crystal & symmetry & method & result \\
\hline
LiTaTl$_{2}$Ge$_{7}$Se$_{12}$ & Fddd & ML-r²SCAN+rVV10 & formation energy per atom -0.41 eV per atom \\
B$_{2}$O$_{3}$(01$\bar{1}$1) (trigonal boria type)/Pt(001) interface & - & ML-r²SCAN+rVV10 with HSE06 band edges & Schottky barrier to the conduction band 4.12 eV \\
MgB4O6F2 & P41212 & ML-hybrid DFT (HSE06) & ε$_{∞}$ 2.26 \\
ScNb$_{5}$C$_{6}$ & C2/m & ML-DFT (r2SCAN) & bulk modulus K 291 GPa \\
Li$_{5}$Zr$_{2}$Ti$_{3}$S$_{4}$O$_{6}$F$_{5}$ & P$\bar{1}$ & ML-hybrid DFT (HSE06) & predicted band gap E$_{g}$ 2.11 eV \\
BaTe$_{2}$O$_{6}$ & Cmcm & ML-G0W0 with spin-orbit coupling & predicted band gap E$_{g}$ 4.04 eV \\
Ni$_{5}$Ag$_{2}$Zn & Fmm2 & ML-DFT (r2SCAN) & rigidity modulus 57 GPa \\
Ti$_{11}$Re$_{2}$B$_{8}$C$_{4}$ & C2/m & ML-r²SCAN, quasi-harmonic to first order & mean linear thermal expansion coefficient at 300 K from r2SCAN 5.6 ×10⁻⁶ K⁻¹ \\